Estimated by a model fitted to DFT

The indium-niobium pair (In_Hf–Nb_Hf) in polar orthorhombic hafnium oxide (#29) was studied in ML-estimated HSE, where its complex binding energy for In_Hf⁻ + Nb_Hf²⁻ ⇌ (In_Hf–Nb_Hf)³⁻ (positive = bound) equals -0.16 eV.